Estimated by a model fitted to DFT

Task: estimate the estimated HSE06 hybrid DFT result for an interstitial vanadium atom adjacent to an interstitial Co atom in bixbyite indium(III) oxide [Ia-3].
Answer: pairing energy for Co_i[1+] + vanadium_i[3+] ⇌ (Co_i–vanadium_i)[4+] (positive means attraction) -0.99 eV

Q: What does ML-predicted HSE06 give for the Mg_In-Sn_Ga pair in crystalline InGaZnO4, with Ga and Zn ordered in rows?
A: The Fermi-level-dependent binding energy at mid-gap is 0.36 eV.

Q: What does ML-estimated HSE06 give for the Fe_Ga-Mg_Ga complex in CuAu-type InGaAs2 (an ordered alloy)?
A: The E_B (neutral) is 0.16 eV.

Task: estimate the ML-predicted HSE06 result for B on Hf's site next to Zr on Hf's site in monoclinic HfO2.
Answer: fixed-charge binding energy for B_Hf(0) + Zr_Hf(0) → B_Hf–Zr_Hf(0) 0.05 eV

Q: What does surrogate r2SCAN give for vacancy-mediated Cl_As (V_As partner) in charge state -1 in GaAs [F-43m] (zinc-blende)?
A: The migration energy is 2.72 eV.

Task: estimate the ML-r2SCAN result for interstitial vanadium diffusion in zinc-blende aluminium arsenide [#216] (singly positive).
Answer: migration barrier 1.2 eV

Q: What does ML-predicted HSE06 give for a chromium interstitial next to interstitial nickel in diamond?
A: The defect-pair binding energy for Cr_i(0) + Ni_i(-1) → Cr_i–Ni_i(-1) is 2.63 eV.

Task: estimate the surrogate HSE06 result for Sn occupying one Si site in the first coordination shell of Al occupying one Ge site in zinc-blende SiGe (an ordered alloy).
Answer: binding energy of the pair in charge state -1 0.06 eV

Q: What does ML-HSE06 give for the Si-on-Zr substitution in the first coordination shell of In on the Hf sublattice in HfZrO4 [Pc] (an ordered alloy)?
A: The energy released by the reaction In_Hf(-1) + Si_Zr(0) → In_Hf–Si_Zr(-1) is 0.33 eV.

Q: What does ML-estimated r2SCAN give for the Ca_B-V_B pair, q = +2 in BAs [F-43m] (zinc-blende)?
A: The migration barrier is 3.5 eV.

Q: What does ML-predicted HSE06 give for a complex of one Ge atom in place of a host Si atom and one Cl atom in place of a host Si atom at nearest-neighbour separation in silicon?
A: The binding energy of the +1 complex is 0.33 eV.

Task: estimate the ML-predicted DFT-HSE06 result for a defect pair of a vanadium interstitial defect and a Cu interstitial defect in alpha-Al2O3 [R-3c, no. 167].
Answer: binding energy (positive if they attract) (Cu_i(+1) + vanadium_i(0) → Cu_i–vanadium_i(+1)) 0.92 eV

Task: estimate the ML-r2SCAN result for substitutional Br on the O sublattice diffusing with a O vacancy carrying total charge +1 in GeO2 [P3121] (α-quartz).
Answer: migration enthalpy 3.35 eV

Q: What does surrogate HSE06 give for K on La's site next to Y on La's site in hexagonal La2O3 (remark: shallow levels aren't counted)?
A: The thermodynamic 0/-2 level above the valence band is 1.2 eV.

Q: What does ML-predicted HSE06 give for Nb replacing a Si atom next to a C_i interstitial in β-Si3N4?
A: The equilibrium binding energy at mid-gap is 1.55 eV.

Q: What does estimated HSE06 give for a complex of substitutional K on the In site and Si on the In sublattice at nearest-neighbour separation in zinc-blende InP (remark: shallow levels aren't counted)?
A: The depth of the 0/-1 level below the CBM is 0.92 eV.

Task: estimate the estimated r2SCAN result for Mn migration by the interstitial mechanism in Cu2O [Pn-3m] (cuprite, charge +4).
Answer: kinetic barrier to long-range diffusion 0.76 eV

Q: What does ML-estimated r2SCAN give for Cr_int carrying total charge +1 in ZrO2 [P21/c] (monoclinic)?
A: The migration energy is 2.74 eV.

Q: What does ML-estimated r2SCAN give for the Si_C-V_C pair in TaC (rock-salt)?
A: The migration enthalpy is 4.04 eV.

Task: estimate the ML-HSE06 result for a lithium atom at an interstitial site beside an oxygen vacancy in alpha-quartz SiO2.
Answer: binding energy of the +3 complex -1.63 eV

Task: estimate the ML-HSE06 result for Ni on the Zn site paired with a Zn vacancy with charge 0 in wurtzite ZnO.
Answer: migration enthalpy 1.44 eV

Q: What does ML-estimated HSE06 give for C on N's site next to interstitial Cl in h-BN (remark: shallow levels aren't counted)?
A: The transition level above valence band (+1/0) is 0.81 eV.

Q: What does ML-r2SCAN give for Sb_int^+1 in zinc-blende ZnTe?
A: The migration energy is 0.62 eV.

Task: estimate the ML-estimated HSE06 result for a Cu_i interstitial beside an extra, interstitial Cu atom in α-Ge.
Answer: fixed-charge binding energy (q = 0) 0.05 eV